Estimates, from a fitted model

For each compound: ML-estimated energy gap [eV]; ML-estimated highest zone-centre phonon frequency [THz]; ML-estimated formation enthalpy [eV per atom]; ML-estimated volume modulus [GPa]
K0.98Na0.02Sb2 = 0.75 5.87 -0.34 19
Ca2GdSbO6 = 4.19 21.3 -3.0 140
NaGd(PSe3)2 = 2.08 13.7 -0.9 32
Sb2S0.1Se2.9 = 1.16 7.31 -0.26 30
Ba9SiGe3O5 = 0.73 14.4 -1.8 43
AsO (No. 225) = 3.01 18.2 -0.9 22
Cd2YAgS4 = 2.13 9.38 -1.1 61
NdYO3 = 5.39 18.2 -3.8 150
As0.23P0.77 (No. 64) = 0.20 13.8 -0.04 30
Mn1.85Mg0.15P2O7 = 5.85 35.4 -2.5 110
Dy2.85LuNd0.15Se6 = 1.47 6.53 -2.1 69
Gd5As2O9Cl3 = 4.33 21.8 -3.0 80
Mg5.87GaSn0.13O8 = 5.18 18.8 -2.9 150
CaSc4Ge3O13 = 5.29 25.0 -3.1 160
Ba2SnAs2 = 0.51 5.52 -1.0 38
Ag0.8Cu0.2BiSe0.8S0.6Te0.6 = 0.40 7.53 -0.27 48
In2SnSb4 = 0.28 5.10 -0.11 40
Al2CaIn6Hg3Se16 = 1.73 10.7 -0.74 36
Sr3Si(SbSe4)2 = 1.35 12.6 -1.2 35
I41/a Cu0.4Ca0.3Sr0.3Mo0.6W0.4O4 = 2.34 28.2 -2.2 80
Y(CuS)3 = 1.67 9.89 -1.0 78
Ge0.4OPb0.6 = 1.90 18.1 -1.4 44
ZrS0.51Se1.49 = 1.24 9.12 -1.6 37
In0.9P0.1N0.86O0.13 = 1.44 23.1 -0.34 130